Estimates, from a fitted model

For each compound: ML-estimated lattice constant a [Å]; ML-estimated formation energy [eV per atom]
dysprosium sulfide DyS2 (P6/mmm) 4.632, -1.96
P-3m1 Nb0.12Se2Ti0.88 3.460, -1.18
hafnium nickel antimonide Hf3Ni4Sb4 (I-42m) 6.31, -0.65
potassium cesium gallium fluoride KCs2GaF6 (I4/m) 8.94, -3.10
KNi5 intermetallic (P6/mmm) 4.663, 0.04
R-3c C4CdN4Rb2 12.89, -0.10
holmium zirconium oxide Ho2Zr2O7 (Fd-3m) 10.05, -3.84
I4/mcm Mn3.79SiB2Mo1.21 5.523, -0.41
Pm-3m K2.4Na0.6Ta2SbO9 5.197, -2.58
iron lithium silicide Fe6LiSi6 (P6/mmm) 5.425, -0.34
Cd0.91Au0.09 intermetallic (P63/mmc) 9.26, -0.05
neodymium aluminum zinc oxide NdAl3Zn2O8 (Pn-3m) 7.42, -3.07
Pm-3n Sr3Ge13Pd4 8.16, -0.46
Ca3.69Ho0.31Bi3 intermetallic (I-43d) 10.15, -0.97
potassium zirconium hafnium fluoride K2Zr0.8Hf0.2F6 (P-3m1) 6.007, -3.69
P-3m1 Cl3Cs3I6Sc2 6.95, -1.88
P-3m1 CuMo2Se0.39Te3.61 8.48, -0.32
P63/mmc ErSCl 4.189, -2.48
rubidium strontium copper sulfide Rb6Sr4Cu12S13 (Im-3) 5.128, -1.05
chromium holmium antimonide CrHo6Sb2 (P-62m) 8.21, -0.65
P42/nmc Li7PNi4 6.263, -0.24
Fm-3m ErHS 4.130, -1.68
cadmium vanadium fluoride CdVF6 (R-3) 5.238, -2.80
zirconium rhodium oxide ZrRhO3 (R-3c) 5.349, -2.44
Fm-3m MnAlCe2 8.48, -0.29
EuBe5 intermetallic (P6/mmm) 5.998, -0.08
YCr2 intermetallic (P63/mmc) 6.290, 0.09
NbCo3 intermetallic (Pm-3m) 3.648, -0.15
I4/mmm LiTmSi 5.968, -0.63
P-4m2 Ga3CuP2S2 3.898, -0.63
P63/mmc La0.9Pr0.1H0.92Br2 5.638, -1.92
sodium lithium chloride Na0.4Li0.6Cl (P63mc) 4.626, -2.12